These calculated values have been blurred a little, so none is exact

1. theta-Al<sub>2</sub>O<sub>3</sub>, Hf<sub>Al</sub>–Hf<sub>Al</sub> complex: approximate HSE (remark: the host may rearrange around Hf_Al–Hf_Al(-1)) ε(0/-) − E<sub>v</sub> 6.03 eV
2. polar orthorhombic HfO<sub>2</sub> (Pca2<sub>1</sub>), Sr<sub>Hf</sub>–Ta<sub>Hf</sub> complex: approximate HSE ε(-/2-) − E<sub>v</sub> 4.4 eV
3. monoclinic ZrO2 (P21/c), F on O's site next to Ge on Zr's site: approximate HSE ε(+/-) − E<sub>v</sub> 3.57 eV
4. diamond cubic Si (Fd-3m), Sb on Si's site next to Te on Si's site: approximate HSE ε(3+/2+) − E<sub>v</sub> -0.03 eV
5. anatase (TiO<sub>2</sub>), N<sub>O</sub>–N<sub>O</sub> complex: approximate HSE (remark: a level of N_O–N_O may be missing) ε(4+/2+) − E<sub>v</sub> 2.3 eV
6. wurtzite AlN, Be<sub>Al</sub>–V<sub>Al</sub> complex: approximate HSE (remark: Be_Al–v_Al can rearrange into a lower defect) ε(2-/3-) − E<sub>v</sub> 2.79 eV
7. zinc-blende SiC, point defect B<sub>C</sub>: approximate HSE ε(0/-) − E<sub>v</sub> 0.07 eV
8. HfZrO<sub>4</sub> (Pc), point defect Mg<sub>Hf</sub>, an ordered alloy: approximate HSE ε(-/2-) − E<sub>v</sub> 1.18 eV
9. bixbyite In<sub>2</sub>O<sub>3</sub> (Ia-3), Mg<sub>In</sub>–N<sub>O</sub> complex: approximate HSE ε(2+/+) − E<sub>v</sub> 2.29 eV
10. 2H-WS2 (P63/mmc), Re on W's site next to a vacancy of W: approximate HSE (remark: Re_W–v_W(-3) may not be converged) ε(2-/3-) − E<sub>v</sub> 1.37 eV
11. hexagonal GaN, C<sub>N</sub>–O<sub>N</sub> complex: approximate HSE ε(+/0) − E<sub>v</sub> 0.31 eV
12. α-quartz SiO<sub>2</sub> (P3<sub>2</sub>21), B<sub>Si</sub>–Zr<sub>Si</sub> complex: approximate HSE ε(0/-) − E<sub>v</sub> 2.08 eV
13. Ge-I, S<sub>Ge</sub>–O<sub>i</sub> complex: approximate HSE (remark: at or just beyond a band edge in HSE06) ε(0/-) − E<sub>v</sub> 1.29 eV